Estimates, from a fitted model

For each compound: ML-estimated Young's modulus [gigapascals]; ML-estimated melting temperature T_m [K]; ML-estimated enthalpy of formation ΔH_f [eV/atom]; ML-estimated average atomic volume [Å³]; ML-estimated highest phonon frequency [THz]
Rb<sub>2</sub>Cu(CO<sub>3</sub>)<sub>2</sub> is 34.6 910 -1.67 15.36 46.3
PrHoSi is 93 1850 -0.71 26.3 7.42
Ti2AlO is 221 2037 -1.62 13.02 15.8
Pr<sub>2</sub>Pd<sub>2</sub>S<sub>7</sub> (Fd-3m, #227) is 83 1431 -1.30 20.6 11.7
BCd3N is 77 864 -0.04 16.19 26.7
BaGd<sub>2</sub>Ga<sub>2</sub>Re<sub>2</sub>O<sub>14</sub> is 122 1523 -2.54 13.65 27.0
Ta<sub>0.87</sub>V<sub>0.13</sub>C is 516 3524 -0.70 10.83 21.6
Ta<sub>0.84</sub>Ti<sub>0.16</sub>Ir is 303 2635 -0.64 15.65 7.59